Surrogate-model predictions

bct In (001) on tetragonal Nb4N5 (001) was studied in ML-predicted r2SCAN+rVV10, where its separation work equals 1.05 J/m².